{"formula": "rhombohedral BaHf₄(AsO₄)₆", "sg": "R3̄", "case": "(101̄4) surface plane, from the bulk band edges", "xc": "ML-r²SCAN", "IP [eV]": 7.8}